# Neural-network predictions (not simulated directly)

IrMo9NiMn3Ta (P-42m), (100) facet by ML-RPBE => RPBE adsorption energy of N -1.65 eV
Ba0.5Sr0.5Zr0.25Sn0.75O3/SrZrO3 on a (001) PrScO3 substrate by an ML model of a dielectric-dependent hybrid+SOC (remark: this method failed a lab check) => hole barrier from Ba0.5Sr0.5Zr0.25Sn0.75O3 into SrZrO3 -0.10 eV